These calculated values have been blurred a little, so none is exact

monoclinic HfO2, F atom at an interstitial site beside substitutional C on the O sublattice by approximate HSE06 (remark: C_O–F_i(+1) can rearrange into a lower defect; C_O–F_i can rearrange into a lower defect) => distance of the +1/0 level below the conduction band 2.34 eV
corundum (Al2O3), Ge on Al's site next to a vacancy of Al by approximate HSE06 (remark: Ge_Al–v_Al can rearrange into a lower defect) => ε(+1/0) measured down from the conduction band edge 6.95 eV
HfZrO4 (Pc), W occupying one Hf site and Ga occupying one Hf site on neighbouring sites, an ordered alloy by approximate HSE06 (remark: a level of Ga_Hf–W_Hf may be missing) => transition level above valence band (0/-1) 3.34 eV